The following values are all machine-learning estimates of the named functional's results, rather than calculations or measurements. Some random noise has been added.

The estimated r2SCAN number for the best-site segregation energy (interface minus semiconductor interior) of interstitial Pd at the SiGe(001) face beneath a layer of Li (bcc) (remark: an idealized interface) is -1.7 eV.
Property: association energy (neutral defects, positive means attraction); system: the Zr_Ti-Cr_Ti associate in rutile TiO2; estimated HSE06 value: about 0.6 eV.
The relaxed work of separation (impurity left on the energetically preferred surface) for β-gallia-type Al₂O₃(100) coated with Ta(110), with an amount of F equivalent to 1/3 ML at the boundary (remark: this method failed a lab check: a work of adhesion's change between two substrates), according to estimated r2SCAN+rVV10, is 0.4 J m-2.
In this work, the pairing energy (neutral pair from neutral constituents, isolated defects minus complex) for Sb_Si-Ag_i in 4H-SiC (P6_3mc) at the estimated HSE06 level is 0.3 eV.
Turning to a layer of Co(0001) on a substrate of Y₂SiO₅(001) with an amount of F equivalent to 1/4 ML sandwiched between them (remark: this method failed a lab check: a work of adhesion's change between two substrates), the estimated r2SCAN+rVV10 relaxed separation work amounts to 0.93 J m-2.
In the case of interstitial Cl attached to a vacant site bordered by three Ga in substitutional positions in Si, the trap binding energy (last interstitial only, all species neutral, positive if trapped) from estimated HSE06 is about 4.8 eV.
System: the dopant-decorated vacancy Bi3V in diamond cubic Si (Fd-3m) with one Mn atom in an interstitial position attached (remark: all defects neutral); functional: estimated HSE06; interstitial trapping energy: about 1.43 eV.
The estimated r2SCAN result for the interfacial segregation energy (energy at the preferred interface site, taking the semiconductor interior as zero) of an interface between HfW₂ and Si(110) containing C at a site normally held by Si (remark: an idealized interface) is about -1.9 eV.
For a layer of Mo(110) on a substrate of LaScO₃(100) with 5.5 atoms of F per square nanometre sandwiched between them (remark: not checked against measurements), the estimated r2SCAN relaxed film-substrate work of separation is 1.6 J m-2.
For one P atom in place of a host Si atom at the buried interface of Sc₅Si₃-covered SiGe(001) (remark: an idealized interface), estimated r2SCAN gives the segregation energy per dopant atom as -2.10 eV.
Entry for a substitutional Te atom at the interface of Sc₃Si₅ (AlB2 type with ordered vacancies) on Si(001) (remark: an idealized interface): estimated r2SCAN segregation energy (best interface site versus semiconductor bulk, negative values favour pile-up) = -2.8 eV.
For a system consisting of the complex formed by sulfur on the arsenic site and nitrogen on the arsenic site in zinc-blende aluminum arsenide, the estimated HSE06 binding energy (positive if they attract) (between neutral defects) is 1.01 eV.
